Surrogate-model predictions

At the ML-estimated r2SCAN+rVV10 level, Pm-3m TiRu(100)/Pm-3m UO3(110) (remark: this method failed a lab check: work of separation) shows a work of separation of 3.28 J m-2. According to ML-estimated r2SCAN+rVV10, Pnnm InS(010)/Pn-3m Cu2O(111) has a work of separation of 1.24 J m-2. According to ML-estimated r2SCAN+rVV10, Fm-3m PbF2(110)/Fm-3m CrN(100) has a work of separation of 1.02 J m-2. At the ML-estimated r2SCAN+rVV10 level, C2/m Nb6C5(110)/Pnma Co2Si(101) shows a work of separation of 4.45 J m-2.